To the reader: each result here is what a machine-learned model estimates the named functional would give, not a calculation or measurement. Some random noise has been added.

ML-DFT-r2SCAN relaxed separation work (lower of the values for leaving the impurity on the film or on the substrate) for an interface holding Mn at an areal density of 12.1 nm^-2 between Cu3Au (111) and SrO (001) (rock salt structure) (remark: not checked against measurements): about 1.3 J m-2.
The ML-r2SCAN+rVV10 data give the relaxed film-substrate work of separation for Pt (001) on ZrO2 (001) (tetragonal zirconia structure) with 13.9 B atoms per square nanometre where the two meet (remark: this method failed a lab check: a work of adhesion's change between two substrates) as about 2.0 J m-2.
Property: relaxed separation work; system: Ta2C (01-11) (anti-CdI2 structure) coated with TiN (001), with S at 2.9 atoms per nm² at the boundary (remark: not checked against measurements); ML-DFT-r2SCAN value: 0.4 J m-2.
Going by ML-r2SCAN+rVV10, the relaxed work of separation (impurity left on the energetically preferred surface) for Cu (001) on Ta3N5 (110) (pseudobrookite structure) with C impurities at 7.1e14 cm⁻² where the two meet (remark: this method failed its lab check) should be 1.1 J m-2.
